Estimates from a network trained on simulations for possibly hypothetical materials:

ML-r²SCAN with HSE06 band edges predicts that Sb on La's site in LaVO4 in I41/amd (in the growth that favours it most) (remark: further charges may be stable) has a defect formation energy at mid-gap of 1.17 eV.
ML-r²SCAN with HSE06 band edges predicts that the v_{O} defect in Al4SiO8 in C2/m (in the growth regime where the defect forms most readily) (remark: further charges may be stable) has a defect formation energy at mid-gap of 2.13 eV.
ML-r²SCAN with HSE06 band edges predicts that S on As's site in Ga2SbAs in I-42d (in the growth that favours it most) (remark: further charges may be stable) has a defect formation energy at mid-gap of 0.93 eV.
ML-r²SCAN with HSE06 band edges gives the Sb_{Sn} defect in Ba6SnP10W6O51 in R-3m (in the growth regime where the defect forms most readily) (remark: further charges may be stable) a defect formation energy at mid-gap of -0.60 eV.
an ML model of the study of a defect (r²SCAN+rVV10, against HSE06's band edges) gives the Cu_{i} defect in CsHgAlSe3 in P21/c (remark: further charges may be stable) a defect formation energy (DFE) with EF at the center of the band gap, under defect-favoring growth conditions of 0.77 eV.
ML-r²SCAN+rVV10 with HSE06 band edges predicts that Cd on Zn's site in ZnCdS2 in Pna21 (in the growth that favours it most) (remark: further charges may be stable) has a defect formation energy at mid-gap of 0.07 eV.
an ML model of the study of a defect (r²SCAN+rVV10, against HSE06's band edges) gives the H_{i} defect in Ba2Cu2S3 in C2/m (remark: further charges may be stable) a defect formation energy (DFE) with EF at the center of the band gap, under defect-favoring growth conditions of 1.25 eV.
an ML model of the study of a defect (r²SCAN, against HSE06's band edges) predicts that the Be_{i} defect in magnesium molybdate (MgMoO4) in C2/m (remark: further charges may be stable) has a defect formation energy (DFE) with EF at the center of the band gap, under defect-favoring growth conditions of 0.97 eV.